hexagonal Cs6SbH3Br2 [P63] / ML-r²SCAN with spin–orbit coupling / linear-in-k valence-band spin-splitting parameter: 0.0855 eV Å
orthorhombic KBa2AlTe4 [Pnma] / ML-r²SCAN with spin–orbit coupling / linear-in-k valence-band spin-splitting parameter: 0.0000 eV Å
Rb2CdTa2O7 [I4/mmm] / ML-r²SCAN with spin–orbit coupling / linear-in-k valence-band spin-splitting parameter: 0.0000 eV Å
monoclinic K2MgHfSe4 [P2/m] / ML-r²SCAN with spin–orbit coupling / linear-in-k valence-band spin-splitting parameter: 0.0000 eV Å
monoclinic Ag2MoS2F4 [C2/m] / ML-r²SCAN with spin–orbit coupling / linear-in-k valence-band spin-splitting parameter: 0.0000 eV Å
triclinic C6H8Tl2O4 [P-1] / ML-r²SCAN with spin–orbit coupling / linear-in-k valence-band spin-splitting parameter: 0.0000 eV Å
monoclinic ScLiTeSe [P21] / ML-r²SCAN with spin–orbit coupling / linear-in-k valence-band spin-splitting parameter: 0.1244 eV Å
InAsO4 [Cmcm] / ML-r²SCAN with spin–orbit coupling / linear-in-k valence-band spin-splitting parameter: 0.0000 eV Å
orthorhombic KVO2(SO4)·H2O [P212121] / ML-r²SCAN with spin–orbit coupling / linear-in-k valence-band spin-splitting parameter: 0.0567 eV Å
triclinic C10H16Ag2I4As4 [P-1] / ML-r²SCAN with spin–orbit coupling / linear-in-k valence-band spin-splitting parameter: 0.0000 eV Å
monoclinic FrLiCdS2 [P21] / ML-r²SCAN with spin–orbit coupling / linear-in-k valence-band spin-splitting parameter: 0.1049 eV Å
rhombohedral Sr7Zr(BO3)6 [R-3] / ML-r²SCAN with spin–orbit coupling / linear-in-k valence-band spin-splitting parameter: 0.0000 eV Å
triclinic Na12Li8Ge10O25 [P-1] / ML-r²SCAN with spin–orbit coupling / linear-in-k valence-band spin-splitting parameter: 0.0000 eV Å
rhombohedral BiCuP2Te6 [R-3] / ML-r²SCAN with spin–orbit coupling / linear-in-k valence-band spin-splitting parameter: 0.0000 eV Å
Li6WO6 [R-3m] / ML-r²SCAN with spin–orbit coupling / linear-in-k valence-band spin-splitting parameter: 0.0000 eV Å
cubic K2HfI6 [Fm-3m] / ML-r²SCAN with spin–orbit coupling / linear-in-k valence-band spin-splitting parameter: 0.0000 eV Å
tetragonal CsCa2SnS4Cl [I4/mcm] / ML-r²SCAN with spin–orbit coupling / linear-in-k valence-band spin-splitting parameter: 0.0000 eV Å
monoclinic NaLi2Ca3As3 [P21/m] / ML-r²SCAN with spin–orbit coupling / linear-in-k valence-band spin-splitting parameter: 0.0000 eV Å
orthorhombic In2Te2Se [Imm2] / ML-r²SCAN with spin–orbit coupling / linear-in-k valence-band spin-splitting parameter: 0.3351 eV Å
monoclinic C10H12Cl8N2Te [C2/c] / ML-r²SCAN with spin–orbit coupling / linear-in-k valence-band spin-splitting parameter: 0.0000 eV Å
triclinic C9H9ClO5V [P-1] / ML-r²SCAN with spin–orbit coupling / linear-in-k valence-band spin-splitting parameter: 0.0000 eV Å
Sr2TeSe2 [I4/mmm] / ML-r²SCAN with spin–orbit coupling / linear-in-k valence-band spin-splitting parameter: 0.0000 eV Å
NaKUS4 [Cmcm] / ML-r²SCAN with spin–orbit coupling / linear-in-k valence-band spin-splitting parameter: 0.0000 eV Å
Ra2RuO5 [I4mm] / ML-r²SCAN with spin–orbit coupling / linear-in-k valence-band spin-splitting parameter: 0.0885 eV Å
trigonal Cs2TiTeS2 [P3m1] / ML-r²SCAN with spin–orbit coupling / linear-in-k valence-band spin-splitting parameter: 0.0812 eV Å
LaSrB3O7 [Cmme] / ML-r²SCAN with spin–orbit coupling / linear-in-k valence-band spin-splitting parameter: 0.0000 eV Å
Fr6ZnIn3Ag3F20 [Fm-3m] / ML-r²SCAN with spin–orbit coupling / linear-in-k valence-band spin-splitting parameter: 0.0000 eV Å
monoclinic K2B2S7 [C2/c] / ML-r²SCAN with spin–orbit coupling / linear-in-k valence-band spin-splitting parameter: 0.0000 eV Å
trigonal BiMoWO6 [P-31c] / ML-r²SCAN with spin–orbit coupling / linear-in-k valence-band spin-splitting parameter: 0.0000 eV Å
monoclinic IIrCl6 [C2] / ML-r²SCAN with spin–orbit coupling / linear-in-k valence-band spin-splitting parameter: 0.2198 eV Å
triclinic LuSb3Te6 [P1] / ML-r²SCAN with spin–orbit coupling / linear-in-k valence-band spin-splitting parameter: 0.7936 eV Å
triclinic SrMgSn(PO4)2 [P-1] / ML-r²SCAN with spin–orbit coupling / linear-in-k valence-band spin-splitting parameter: 0.0000 eV Å